Estimates for ideal, clean interfaces

ML-estimated r2SCAN+rVV10 predicts that P21/m NbSe3(10-1) on P6/mmm YSi2(11-20) has a work of separation of 0.57 J/m².
ML-estimated r2SCAN+rVV10 predicts that cubic trivanadium silicide (100) with a rhombohedral Pt3Te4(0001) overlayer has a work of separation of 2.19 J/m².